These calculated values have been blurred a little, so none is exact.

Our approximate DFT-r2SCAN estimate of the (0/2+) thermodynamic transition level above the valence band edge for F on O's site next to Sn on In's site in InGaZnO4 (P2/m, an ordered alloy) (remark: at or just beyond a band edge in HSE06) is about 1.94 eV.
Entry for the Ga$_{\mathrm{Al}}$-Y$_{\mathrm{Al}}$ associate in alpha-aluminium oxide: approximate DFT-r2SCAN (0/+) thermodynamic transition level above the valence band edge = -0.13 eV.
The (3−/−) thermodynamic transition level above the valence band edge obtained with approximate PBE0 for the La$_{\mathrm{Hf}}$-Sr$_{\mathrm{Hf}}$ associate in ordered Hf$_{0.5}$Zr$_{0.5}$O$_{2}$ (Pc, long-range-ordered alloy) (remark: the host may rearrange around La_Hf–Sr_Hf(-1)) is about 1.48 eV.
If approximate PBE0 is used for the Al$_{\mathrm{Hf}}$-Cu$_{\mathrm{i}}$ associate in monoclinic hafnium dioxide, the resulting (+/2+) thermodynamic transition level above the valence band edge is 1.38 eV.
With exchange and correlation described by approximate DFT-HSE06, the (3−/−) thermodynamic transition level above the valence band edge for the Al$_{\mathrm{Hf}}$-Sr$_{\mathrm{Hf}}$ associate in ferroelectric orthorhombic hafnium dioxide (remark: the host may rearrange around Al_Hf–Sr_Hf(-1)) is 2.06 eV.
In the case of the Mg$_{\mathrm{Sc}}$-Vac$_{\mathrm{O}}$ associate in C-type scandium(III) oxide, the (−/0) thermodynamic transition level above the valence band edge from approximate PBE0 is 4.93 eV.
For the (+/2+) thermodynamic transition level above the valence band edge for the N$_{\mathrm{O}}$-Sc$_{\mathrm{Mg}}$ associate in magnesium monoxide (MgO), the approximate DFT-r2SCAN value is about -0.46 eV.
Property: (−/0) thermodynamic transition level above the valence band edge; system: the N$_{\mathrm{O}}$-Na$_{\mathrm{Mg}}$ associate in magnesium monoxide (MgO); approximate DFT-HSE06 value: 1.5 eV.
The entry for the N$_{\mathrm{O}}$-Sc$_{\mathrm{Hf}}$ associate in baddeleyite-type hafnium dioxide records the approximate PBE0 (+/2+) thermodynamic transition level above the valence band edge as about 1.9 eV.
Method: approximate DFT-r2SCAN; property: (2−/−) thermodynamic transition level above the valence band edge; structure: the In$_{\mathrm{Ga}}$-Li$_{\mathrm{Ga}}$ associate in gallium mononitride (GaN); value: about 0.65 eV.
When the C$_{\mathrm{N}}$-Vac$_{\mathrm{N}}$ associate in sinoite (disilicon dinitride oxide) (remark: C_N–v_N(+1) can rearrange into a lower defect; C_N–v_N(0) can rearrange into a lower defect; C_N–v_N can rearrange into a lower defect) is treated with approximate DFT-r2SCAN, the (0/+) thermodynamic transition level above the valence band edge is 0.32 eV.
